crystal & theory & remark & Young's modulus [GPa] \\
\hline
amorphous Ti47Hf33Si20 oxide & ML-r2SCAN+rVV10 & a learned potential made the glass & 113 \\
amorphous Si30Ca30Al24B16 oxide & ML-r2SCAN+rVV10 & a learned potential made the glass & 72 \\
amorphous Si70Zr20Al10 oxynitride with 25% N & ML-r2SCAN+rVV10 & a learned potential made the glass & 112 \\
Co$_{0.1}$Si$_{0.82}$P$_{0.08}$ glass & ML-r2SCAN & a learned potential made the glass; the modulus is about 15% above a fully relaxed glass's & 106 \\
glassy Hf$_{0.78}$Si$_{0.05}$B$_{0.17}$ & ML-r2SCAN & a learned potential made the glass; the modulus is about 15% above a fully relaxed glass's & 116 \\
Hf$_{0.43}$Si$_{0.28}$Al$_{0.21}$La$_{0.08}$O$_{1.86}$ glass & ML-r2SCAN+rVV10 & a learned potential made the glass & 111 \\
amorphous B51Ni49 oxynitride with 26% N & ML-r2SCAN+rVV10 & a learned potential made the glass & 79 \\
Al$_{0.4}$Hf$_{0.27}$Ti$_{0.19}$Mg$_{0.14}$O$_{1.66}$ glass & ML-r2SCAN+rVV10 & a learned potential made the glass & 142 \\
amorphous La68N21B11 at 2.253 g/cm³ & ML-r2SCAN+rVV10 & a learned potential made the glass & 45 \\
La$_{0.66}$Si$_{0.13}$Ti$_{0.13}$Nb$_{0.08}$O$_{1.71}$ glass & ML-r2SCAN+rVV10 & a learned potential made the glass & 83 \\
amorphous Sb39Se61 & ML-r2SCAN+rVV10 & a learned potential made the glass & 19 \\
Nb$_{0.88}$Zr$_{0.05}$Ta$_{0.05}$Si$_{0.02}$O$_{2.47}$ glass & ML-r2SCAN+rVV10 & a learned potential made the glass & 68 \\
Ba$_{0.76}$P$_{0.14}$Ge$_{0.1}$O$_{1.31}$ glass & ML-r2SCAN+rVV10 & a learned potential made the glass & 40 \\
glassy Co$_{0.66}$Ni$_{0.16}$P$_{0.18}$ & ML-r2SCAN & a learned potential made the glass; the modulus is about 15% above a fully relaxed glass's & 152 \\
amorphous Ga60S26Se14 & ML-r2SCAN+rVV10 & a learned potential made the glass & 64 \\
La$_{0.83}$Ba$_{0.09}$Zr$_{0.08}$O$_{1.49}$ glass & ML-r2SCAN+rVV10 & a learned potential made the glass & 73 \\
Ge$_{0.14}$Se$_{0.4}$S$_{0.46}$ glass & ML-r2SCAN+rVV10 & a learned potential made the glass & 11 \\
Ge$_{0.34}$Te$_{0.08}$S$_{0.58}$ glass & ML-r2SCAN+rVV10 & a learned potential made the glass & 18 \\
Hf$_{0.76}$Ti$_{0.24}$O$_x$ glass & ML-r2SCAN+rVV10 & a learned potential made the glass & 145 \\
Ag$_{0.27}$Te$_{0.38}$S$_{0.35}$ glass & ML-r2SCAN+rVV10 & a learned potential made the glass & 30 \\
B$_{0.73}$Si$_{0.27}$O$_{1.64}$ glass & ML-r2SCAN+rVV10 & a learned potential made the glass & 32 \\
glassy Co$_{0.38}$Fe$_{0.28}$B$_{0.34}$ & ML-r2SCAN & a learned potential made the glass; the modulus is about 15% above a fully relaxed glass's & 213 \\
amorphous Co81Hf7Mo6B6 & ML-r2SCAN & a learned potential made the glass; the modulus is about 15% above a fully relaxed glass's & 156 \\
B$_{0.94}$Si$_{0.06}$O$_{1.53}$ glass & ML-r2SCAN+rVV10 & a learned potential made the glass & 33 \\
Bi$_{0.5}$Ta$_{0.28}$Hf$_{0.14}$Zn$_{0.08}$O$_{1.81}$ glass & ML-r2SCAN+rVV10 & a learned potential made the glass & 70 \\
Ti$_{0.58}$Te$_{0.3}$Si$_{0.12}$O$_2$ glass & ML-r2SCAN+rVV10 & a learned potential made the glass & 76 \\
Nb$_{0.75}$Ti$_{0.14}$Si$_{0.06}$Al$_{0.05}$O$_{2.35}$ glass & ML-r2SCAN+rVV10 & a learned potential made the glass & 72 \\
B$_{0.65}$La$_{0.35}$O$_{1.5}$ glass & ML-r2SCAN+rVV10 & a learned potential made the glass & 67 \\
Al$_{0.45}$Si$_{0.42}$Y$_{0.13}$O$_{1.71}$ glass & ML-r2SCAN+rVV10 & a learned potential made the glass & 98 \\
amorphous La49Zr28Cu23 oxide & ML-r2SCAN+rVV10 & a learned potential made the glass & 92 \\
Ag$_{0.17}$Se$_{0.48}$S$_{0.35}$ glass & ML-r2SCAN+rVV10 & a learned potential made the glass & 21 \\
Te-La glass (25 at.% La, balance Te) & ML-r2SCAN+rVV10 & a learned potential made the glass & 29 \\